None of the values below was calculated or measured; each is a machine-learned estimate of what the named method would yield. Some random noise has been added.

The ML-hybrid DFT (HSE06) result for the association energy for neutral pair from neutral constituents (isolated defects minus complex) of the Hf_Ge–Ag_i center in zinc-blende SiGe (modeled as an ordered alloy) is 2.26 eV.
According to ML-hybrid DFT (HSE06), the sequential binding energy (energy with which the preformed neutral cluster holds one further neutral interstitial) for the defect in Si made by adding the Li interstitial to a single As2V defect equals 2.26 eV.
As for a lanthanum atom occupying a germanium lattice site next to a bismuth atom occupying a germanium lattice site (La(Ge)–Bi(Ge)) in zinc blende Si0.5Ge0.5 (F-43m, No. 216, an ordered alloy), the pairing energy (neutral pair from neutral constituents, isolated defects minus complex) with ML-hybrid DFT (HSE06) comes out at 1.2 eV.
Modelling a single Te2SiV defect in germanium (Ge) with ML-hybrid DFT (HSE06), one finds that the overall cluster binding energy (all species neutral, positive when more stable than the fully separated parts) is about 4.79 eV.
For reference, the ML-hybrid DFT (HSE06) binding energy of the added interstitial for the Mn_i defect added to the vacancy-dopant cluster As2V in α-Ge (remark: all defects neutral) is 3.6 eV.
Our ML-hybrid DFT (HSE06) estimate of the binding energy (positive if they attract) (between neutral defects) for B on Ge's site next to interstitial Co in diamond-cubic Ge (Fd-3m) is 1.1 eV.
Density functional theory with ML-hybrid DFT (HSE06) puts the pair binding energy (neutral defects, isolated defects minus complex) for interstitial B next to interstitial Na in diamond cubic Si (Fd-3m) at 1.9 eV.
With exchange and correlation described by ML-hybrid DFT (HSE06), the binding energy E_b (neutral pair from neutral constituents, energy released on pairing) for interstitial Al next to interstitial Hf in diamond-cubic Ge (Fd-3m) is 1.1 eV.
If you need the E_bind (positive if bound) for neutral pair from neutral constituents for interstitial S next to interstitial Ta in diamond cubic Si (Fd-3m), ML-hybrid DFT (HSE06) gives 0.7 eV.
Note that the ML-hybrid DFT (HSE06) overall binding energy for the GaAl3V cluster in Ge (remark: all defects neutral) is 1.7 eV.
For Ti on a lattice site next to Pt on a lattice site (Ti_Ge–Pt_Ge) in Ge, we find the ML-hybrid DFT (HSE06) binding energy of the complex for neutral pair from neutral constituents (positive = bound) to be 1.3 eV.
